Learned estimates of DFT results for materials that may not exist (not calculations):

We ran ML-r2SCAN on zirconium-tungsten-aluminum metallic glass (84 at.% Zr, 10 at.% W and 6 at.% Al) (remark: a learned potential made the glass) and found that its formation energy is 0.10 eV atom⁻¹.